According to ML-r²SCAN+rVV10, the HfZrCl8 (31-2) surface (space group Cc) has a specific surface energy of 0.16 J/m2.
According to ML-r²SCAN+rVV10, the LaCuO (101) surface (space group P4/nmm) has a specific surface energy of 0.90 J/m2.
According to ML-r2SCAN, the SrLaPt2 (001) surface (space group P2_1/m) has a specific surface energy of 0.67 J/m2.
At the ML-r2SCAN level, the Ba6PbO8 (111) surface (space group Fm-3m) shows a specific surface energy of 0.64 J/m2.